Estimates, from a fitted model

# ML-estimated band-gap energy [electron volts]; ML-estimated Debye temperature Θ_D [kelvin]
tetragonal Cs₂CaTa₂O₇ (#139), 4.01 332
RbGaSe₂, 2.71 174
RbCsS, 3.28 139
RbErZnSb3, 0.45 185
Cs2MoSe4, 1.83 117
LaYTe₂O, 1.53 215
CdSe₀.₈₄S₀.₁₆, 1.76 187
orthorhombic Al₂Fe₂Nd₂O₉ (#55), 2.32 561
HoTlTe₂, 0.98 157
GePr₂S₅, 2.38 292
K2In3CuO6, 2.45 351
orthorhombic Ba₂.₄Sn₀.₆Dy₂P₄S₁₆ (#60), 2.90 244
Y2Cu0.81Zn0.19O4, 2.19 441
Sr₃I₀.₃F₂.₇RhSe₃, 1.54 248
Co₃AsS₄Br, 1.46 266
TbMg₃P₃, 1.32 408
Ga₀.₆₃₅Cu₀.₆₆₅Sn₀.₀₂₁₆Ge₀.₃₃₈₄S₂, 2.23 319
BiCoOSe, 0.63 207
Ga₁.₇Cu₀.₄S₂.₆, 2.56 326
K₀.₉₉Rb₀.₀₁H, 5.17 300
Bi4Cl0.9F0.1I3O4 (P4/nmm), 1.80 157
AgSi₂, 0.95 350
YLiS2, 3.60 353
Lu₂Se₃, 2.41 216